{"formula": "In6Zn6Sc5Zr3", "sg": "No. 162", "case": "(2-1-12) surface", "xc": "ML-r2SCAN", "surface energy [J/m2]": 1.4}
{"formula": "Zr2RhO3", "sg": "No. 189", "case": "(21-30) surface", "xc": "ML-r2SCAN", "surface energy [J/m2]": 1.4}
{"formula": "Mn2CuTi", "sg": "Fm-3m", "case": "(331) surface", "xc": "ML-r2SCAN", "surface energy [J/m2]": 1.9}
{"formula": "Ga4IrLi2", "sg": "No. 123", "case": "(102) surface", "xc": "ML-r2SCAN", "surface energy [J/m2]": 0.9}
{"formula": "KMgAs", "sg": "P63/mmc", "case": "(11-22) surface", "xc": "ML-r2SCAN+rVV10", "surface energy [J/m2]": 0.6}
{"formula": "SrB2As2P", "sg": "P-1", "case": "(010) surface", "xc": "ML-r2SCAN+rVV10", "surface energy [J/m2]": 0.8}
{"formula": "Li3Ge4", "sg": "No. 81", "case": "(001) surface", "xc": "ML-r2SCAN", "surface energy [J/m2]": 0.6}
{"formula": "La2RaF8", "sg": "No. 12", "case": "(101) surface", "xc": "ML-r2SCAN", "surface energy [J/m2]": 0.5}
{"formula": "ZrTe2", "sg": "No. 61", "case": "(111) surface", "xc": "ML-r2SCAN+rVV10", "surface energy [J/m2]": 0.4}
{"formula": "YNi5Ge", "sg": "No. 123", "case": "(001) surface", "xc": "ML-r2SCAN", "surface energy [J/m2]": 1.6}
{"formula": "Cu5Pd4Si", "sg": "No. 2", "case": "(02-1) surface", "xc": "ML-r2SCAN", "surface energy [J/m2]": 1.5}
{"formula": "ZrCu6In6", "sg": "Immm", "case": "(010) surface", "xc": "ML-r2SCAN", "surface energy [J/m2]": 1.0}